Approximate values: calculated results with some random noise added.

Property: E_bind for Ca(Zr)′′ + Mg(Zr)^{×} ⇌ (Ca(Zr)-Mg(Zr))′′ (> 0 is attractive); system: Mg(Zr)-Ca(Zr) in monoclinic ZrO2 (remark: the host may rearrange around Ca_Zr–Mg_Zr(-2)); approximate HSE06 value: about 0.58 eV.
This section concerns migration of the carbon interstitial in monoclinic ZrO2 (net charge +4), whose E_mig along [0 0 1] in approximate HSE06 is about 0.88 eV.
The predicted metastable (2+/1+) thermodynamic transition level above the valence band edge for Sr(Hf)-Al(Hf) in ferroelectric orthorhombic HfO2, using approximate HSE06, is about 1.1 eV.
The approximate r2SCAN prediction for the E_bind for C(Si)^{×} + O(i)′′ ⇌ (C(Si)-O(i))′′ (> 0 is attractive) of O(i)-C(Si) in alpha-quartz SiO2 (P3221) (remark: C_Si–O_i(-2) is lower with its parts further apart) is about 0.36 eV.
The approximate HSE06 + spin-orbit coupling result for the valence band step from the second layer to the first layer of In0.5Ga0.5As/In0.125Al0.875As on In0.25Ga0.75As(001) is about 0.65 eV.
Property: rigid work of separation; system: monolayer α-In2Se3 (tetrahedral In down) on HfSiS; approximate r2SCAN+rVV10 value: about 0.46 J/m^2.
For the upper-bound estimate of the three-dimensional migration energy barrier for migration of the ruthenium interstitial in zircon-type ZrSiO4 (singly positive, unpaired electrons: 1) (remark: If the spin changes on the way, to 3 unpaired electrons, the barrier in r2SCAN could be as low as 1.00 eV; If the spin changes on the way, to 3 unpaired electrons, the barrier in HSE06 could be as low as 1.02 eV), the approximate r2SCAN value is about 3.49 eV.
Evaluating the segregation energy per defect for a Σ = 19 (116) boundary in molybdenum with one sulfur atom in each of interstices 1 and 3 with approximate r2SCAN gives -3.06 eV.
Estimated activation energy of the diffusion coefficient for Mo migration by the vacancy mechanism in Ru (P63/mmc, hcp, on Ru's site, paired with a vacancy of Ru) (approximate r2SCAN): about 5.83 eV.
Estimated E_mig along [0 1 0] for Zr migration by the interstitial mechanism in InGaZnO4 (P2/m, ordered crystalline, charge +4) (remark: In r2SCAN a form with the displaced host atom further from the guest, or the host further rearranged, lies up to 0.9 eV below the lowest compact form) (approximate HSE06): about 1.99 eV.
Note on B in the Co matrix (T = 700 K): ΔE_seg (deepest site) with approximate r2SCAN is -1.89 eV.
The conduction band step from the bottom layer to the top layer obtained with approximate r2SCAN+rVV10 with HSE06 band edges for the 2D heterostructure WSTe/PtS2 (remark: unreliable, as it has next to no gap) is about 1.01 eV.
The value we adopt for the approximate HSE06 metastable (1+/0) thermodynamic transition level below the conduction band edge of V(O)-Mg(Ga) in beta-Ga2O3 is about 0.98 eV.
